Approximate values: calculated results with some random noise added.

Here the ΔEm ([0 0 1] direction) for migration of the Ni interstitial in zircon-type ZrSiO4 (net charge 0) is given by approximate DFT-r2SCAN as about 0.02 eV.
When the (Ga_As–Si_As) defect complex in zincblende GaAs is treated with approximate DFT-HSE06, the pairing energy (neutral defects, energy cost of separating the pair) is 0.6 eV.
Going by approximate r2SCAN+rVV10 with HSE06 band edges, the conduction-band offset (LaOI minus SnS) for a bilayer with LaOI on top of SnS should be 0.44 eV.
For reference, the approximate r2SCAN+rVV10 with HSE06 band edges conduction-band offset (CF minus GaSe) for CF on GaSe is -0.63 eV.
Entry for the Si-on-Si0.75Ge0.25(001) heterojunction with Zn incorporated on an interfacial Ge or Si lattice site (1.66×10¹⁴ per cm²) (remark: the alloy is an ordered stand-in): approximate DFT-HSE06 energy to move the impurity from the Si0.75Ge0.25 interior to the silicon interior = about 0.25 eV.
The approximate DFT-r2SCAN number for the energy to transfer the dopant from the Al0.5Ga0.5As interior to the interface of Zn_Al or Zn_Ga at the Al0.5Ga0.5As/GaAs(001) interface (0.78×10¹⁴ per cm²) is about -0.06 eV.
The energy to transfer the dopant from the InP interior to the interface that approximate DFT-HSE06 assigns to Ge in place of Al or In at the interface of In0.5Al0.5As on InP(001) (1.43×10¹⁴ per cm²) is about -0.07 eV.
Using approximate r2SCAN+rVV10 with HSE06 band edges, we find that the electron injection barrier for the Y3Ge4(001)/Mg2Ge(111) interface (remark: this method failed a lab check: a barrier's change between two metals on one substrate) is about 0.61 eV.
The pairing energy ((Cl_C–H_i)^+4 formed from Cl_C^+3 + H_i^+1, energy cost of separating the pair) for the (Cl_C–H_i) defect complex in 4H-SiC (remark: Cl_C–H_i(+4) may not be converged), according to approximate DFT-r2SCAN, is -1.45 eV.
The short answer is that the approximate DFT-HSE06 pairing energy (neutral defects, energy cost of separating the pair) for Ge on Ga's site next to Sn on Ga's site in beta-Ga2O3 (C2/m) is -0.37 eV.
